ML estimates.

With ML-r²SCAN+rVV10, we obtain for RbZr2PaIn2Br14 (P3) an electron effective mass m* of 22 m_0.

With ML-r²SCAN+rVV10, we obtain for ordered RbBr₀.₂Cl₀.₈ (I4/m) an electron effective mass m* of 0.4 m_0.

Calculations on Ba₇AgGa₅Te₁₅ (P31c) with ML-r²SCAN+rVV10 yield an electron effective mass m* of 0.5 m_0.

With ML-r²SCAN+rVV10, we obtain for ScTl₂BiCl₁₂ (C2/c) an electron effective mass m* of 1.3 m_0.

Calculations on Ba₃Be₃HgWF₁₂ (P2) with ML-r²SCAN+rVV10 yield an electron effective mass m* of 1.1 m_0.

Calculations on CuMnSe₄O₁₀ (P4₂/nbc) with ML-r²SCAN+U yield an electron effective mass m* of 12 m_0.

Calculations on KNa3In4S20 (Pnma) with ML-r²SCAN+rVV10 yield an electron effective mass m* of 1.5 m_0.

With ML-r²SCAN, we obtain for Ca₂HfGa₁₀O₁₉ (P1) an electron effective mass m* of 0.3 m_0.

With ML-r²SCAN, we obtain for La₂MgO₄ (Pbcm) an electron effective mass m* of 0.9 m_0.

Calculations on Sr2NdSbO6 (P21/c) with ML-r²SCAN yield an electron effective mass m* of 0.6 m_0.

Calculations on C₁₂H₁₀Cl₂HgB₂ (P1̄) with ML-r²SCAN+rVV10 yield an electron effective mass m* of 2.5 m_0.

Calculations on ordered ZnTe₀.₂₅S₀.₇₅ (P4̄3m) with ML-r²SCAN+rVV10 yield an electron effective mass m* of 0.19 m_0.

Calculations on TlTbTe2 (R-3m) with ML-r²SCAN+rVV10 yield an electron effective mass m* of 0.6 m_0.

With ML-r²SCAN+rVV10, we obtain for C₅H₅O₉ (P1̄) an electron effective mass m* of 6 m_0.

With ML-r²SCAN, we obtain for Na₂LiF₃ (Immm) an electron effective mass m* of 0.6 m_0.

With ML-r²SCAN+rVV10, we obtain for P₃O₇ (Pnma) an electron effective mass m* of 1.6 m_0.